Estimates, from a fitted model

For each compound: ML-estimated band gap [eV]; ML-estimated energy of formation [eV atom⁻¹]; ML-estimated bulk modulus [GPa]; ML-estimated Debye temperature [K]; ML-estimated volume per atom V₀ [Å³]
Na3Y2P3O12 [Cc, #9] is 6.90 -3.0 72 497 12.5
NbF0.03P0.97S4 is 1.76 -0.68 21.0 238 23
BaZnTeF is 2.19 -2.2 43.8 206 25
Te0.2PbSe0.8 is 0.19 -0.46 49.2 170 30
SNCl3 is 3.26 0.01 8.5 161 24
DyBr0.97OCl0.03 is 5.36 -3.3 47.7 236 19.9
Na5Cr2InO10 is 2.38 -1.9 47.6 367 13.6
GdK5V2Ag2S10 is 1.74 -1.2 25.6 212 26